- amorphous Hf54Al29Y17 oxynitride with 27% N: ML-r²SCAN+rVV10 (remark: a learned potential made the glass) energy of formation -3.04 eV per atom
- amorphous Hf52Si33Al15 oxide: ML-r²SCAN+rVV10 (remark: a learned potential made the glass) energy of formation -3.37 eV per atom
- Al0.65B0.35O1.072N0.285 glass: ML-r²SCAN+rVV10 (remark: a learned potential made the glass) energy of formation -2.56 eV per atom
- Si0.49Y0.47B0.04O1.496N0.166 glass: ML-r²SCAN+rVV10 (remark: a learned potential made the glass) energy of formation -3.20 eV per atom
- amorphous Si85Fe15 oxide: ML-r²SCAN+rVV10 (remark: a learned potential made the glass) energy of formation -2.88 eV per atom
- Ta31Si26Sb2Se41 glass: ML-r²SCAN+rVV10 (remark: a learned potential made the glass) energy of formation -0.49 eV per atom
- 73.4SiO2-17.1Na2O-9.5B2O3 glass (mol%): ML-r²SCAN+rVV10 (remark: a learned potential made the glass) energy of formation -2.77 eV per atom
- Si0.37Y0.29B0.21Hf0.13O1.317N0.289 glass: ML-r²SCAN+rVV10 (remark: a learned potential made the glass) energy of formation -2.90 eV per atom
- 59.1Ga2O3-14.8In2O3-26.1WO3 glass (mol%): ML-r²SCAN+rVV10 (remark: a learned potential made the glass) energy of formation -2.01 eV per atom
- 61.6BaO-17.6Nb2O5-8.2La2O3-12.6SiO2 glass (mol%): ML-r²SCAN+rVV10 (remark: a learned potential made the glass) energy of formation -3.23 eV per atom
- amorphous Ge42Si34P24 oxide: ML-r²SCAN+rVV10 (remark: a learned potential made the glass) energy of formation -2.26 eV per atom
- 50.8B2O3-18.6Y2O3-30.5CaO glass (mol%): ML-r²SCAN+rVV10 (remark: a learned potential made the glass) energy of formation -3.05 eV per atom